Estimated by a model fitted to DFT

Compound; Space group; System; Functional; Result
2H-AlN; -; defect pair of an interstitial Fe atom and Si substituting for Al; ML-predicted HSE06; binding energy of the complex (energy cost of separating the pair) for Si_Al• + Feᵢ• -> (Si_Al–Feᵢ)•• -0.58 eV
ordered Hf₀.₅Zr₀.₅O₂; Pc; defect pair of Mg substituting for Hf and As substituting for Zr, an ordered alloy; ML-HSE06; binding energy of the complex (energy cost of separating the pair) for As_Zr• + Mg_Hf× -> (As_Zr–Mg_Hf)• 0.74 eV
4H-SiC; -; defect pair of an interstitial Mn atom and Se substituting for C; surrogate HSE06; binding energy of the complex (energy cost of separating the pair) for Se_C× + Mnᵢ× -> (Se_C–Mnᵢ)× 0.69 eV
2H-WS2; P63/mmc; Sr on W's site next to Sr on W's site; surrogate HSE06; binding energy of the complex (energy cost of separating the pair) for Sr_W× + Sr_W× -> (Sr_W–Sr_W)× 2.18 eV